Machine-learning estimates, not calculations

When P-6m2 NbN(10-10) on F-43m ZnS(110) is calculated with surrogate r2SCAN+rVV10 (remark: this method failed a lab check: work of separation), the work of separation is 0.3 J/m².